Within ML-r²SCAN+rVV10, Na (110) bonded to rock salt-type NaCl (001) (remark: this method failed a lab check) is found to have a work of separation of 0.19 J/m².
Within ML-r²SCAN+rVV10, Pd (111) bonded to fluorite-type CoSi2 (110) (remark: this method failed a lab check) is found to have a work of separation of 4.32 J/m².
Within ML-r²SCAN+rVV10, Fe (110) bonded to B-terminated aluminium diboride-type TiB2 (0001) (remark: this method failed a lab check) is found to have a work of separation of 5.55 J/m².
Within ML-r²SCAN+rVV10, Ru(0001) on Si-ended CoSi(111) (FeSi structure) (remark: this method failed a lab check) is found to have a work of separation of 4.33 J/m².